Rough figures, taken from calculations and perturbed at random

wurtzite AlN, substitutional Ti on the Al site paired with Hf occupying one Al site at nearest-neighbour distance / approximate HSE06 / E(0/-1) − E_VBM 5.04 eV
4H-SiC, Si on C's site next to interstitial F / approximate HSE06 / association energy for Si_C(+1) + F_i(+1) + h⁺ → Si_C–F_i(+3) 2.04 eV
rhombohedral LaAlO3, Sr on the La sublattice immediately neighbouring Mg on the Al sublattice / approximate HSE06 (remark: the host may rearrange around Mg_Al–Sr_La(+1)) / transition level above valence band (+1/0) -0.33 eV
cubic Y2O3, substitutional F on the O sublattice next to an O atom at an interstitial site / approximate HSE06 (remark: F_O–O_i(-1) has rearranged away from the named sites) / binding energy for E_F pinned at the conduction band's bottom -0.06 eV